Output of a DFT surrogate for real and hypothetical materials (not calculations):

TiAs<sub>2</sub>O<sub>7</sub> (C2/c), Cr<sub>Ti</sub> center; ML-r2SCAN with HSE06 band edges (remark: further charges may be stable); transition level above valence band (+1/0): 1.56 eV
I4/mmm VNi<sub>3</sub>(001)/Ia-3 Mg<sub>3</sub>P<sub>2</sub>(110) interface, fit 2; ML-r2SCAN+rVV10 with HSE06 band edges (remark: this method failed a lab check); electron barrier: 0.33 eV
ZnAs2 (Pna21), (100) surface, from the bulk band edges; ML-r2SCAN+rVV10; ionization energy: 4.88 eV
Ba<sub>4</sub>Be<sub>3</sub>HgGe<sub>4</sub> (P6<sub>3</sub>/mmc); ML-r2SCAN; phonon-limited resistivity at 300 K: 96 μΩ cm
Al6CrO12 (R-3); ML-r2SCAN+rVV10; formation energy: -2.93 eV per atom
Mg<sub>2</sub>CdO<sub>3</sub> (P-3m1); ML-r2SCAN; hole mass: 1.89 m_e
Ba3LaFeO6 (R-3c), (10-11) surface, from the bulk band edges; ML-r2SCAN; ionization energy: 3.60 eV
Y<sub>2</sub>Zn<sub>3</sub>CrGaN<sub>6</sub> (R3m); ML-r2SCAN; shear modulus: 84 GPa
a-Mg<sub>0.51</sub>Ge<sub>0.49</sub>O<sub>0.94</sub>N<sub>0.37</sub>; ML-r2SCAN (remark: a learned potential made the glass); formation energy: -1.98 eV/atom
Ba<sub>2</sub>FeNi<sub>14</sub>P<sub>9</sub> (R3m); ML-r2SCAN; bulk modulus: 139 GPa
Cu<sub>2</sub>Ga<sub>2</sub>TeSe<sub>3</sub> (C2), neutral V<sub>Te</sub> center, Te-rich limit; ML-r2SCAN; formation energy: 2.44 eV
Si<sub>0.59375</sub>Ge<sub>0.40625</sub>/Si<sub>0.09375</sub>Ge<sub>0.90625</sub> heterojunction on a (001) Ge substrate; ML-HSE06+SOC (remark: this method failed a lab check); electron barrier from the first layer into the second: 0.45 eV
a-Ca<sub>0.7</sub>La<sub>0.3</sub>O<sub>1.15</sub> on top of Ga<sub>2</sub>AsP; ML-r2SCAN with hybrid band edges (remark: a learned potential made the glass; this method failed a lab check); electron barrier: 1.09 eV
RbTl<sub>2</sub>MgF<sub>5</sub> (P1); ML-r2SCAN; bulk modulus: 31.4 GPa
BaSn0.75Ge0.25O3/SrZrO3 on CaHfO3(001); an ML model of a dielectric-dependent hybrid+SOC (remark: this method failed a lab check); hole barrier from the first layer into the second: 0.00 eV
Si<sub>2</sub>PtGa (P2/m); ML-r2SCAN; plasma frequency: 4.75 eV
Cs<sub>2</sub>K<sub>4</sub>Be<sub>2</sub>O<sub>5</sub> (C2/m); ML-r2SCAN; hole mass: 14.3 m_e
SrCa<sub>2</sub>LaTe<sub>4</sub> (P2/m); ML-r2SCAN+rVV10; bulk modulus: 44.5 GPa
BaCa<sub>3</sub>Cd<sub>4</sub>Pd<sub>4</sub> (Pbam); ML-r2SCAN; predicted band gap: 0.00 eV
a-Al<sub>2</sub>O<sub>3</sub>–WO<sub>3</sub>–B<sub>2</sub>O<sub>3</sub> (59.2 mol% Al<sub>2</sub>O<sub>3</sub>, 33.3 mol% WO<sub>3</sub>, 7.5 mol% B<sub>2</sub>O<sub>3</sub>); ML-r2SCAN+rVV10 (remark: a learned potential made the glass); Young's modulus: 102 GPa
TiSn(PO4)2 (P21/m), at 300 K; ML-r2SCAN+U; isotopically pure lattice thermal conductivity: 2.96 W/(m K)
MnAlO(PO<sub>4</sub>) (P2<sub>1</sub>/c), at T = 300 K; ML-r2SCAN+U; isotopically pure lattice thermal conductivity: 5.1 W/(m K)
AlN(000-1)–GdSi interface; ML-r2SCAN; interface energy: 1.76 J/m²
Tl(0001) on MgF2(100) (rutile structure); ML-r2SCAN+rVV10 with HSE06 band edges; electron barrier: 1.61 eV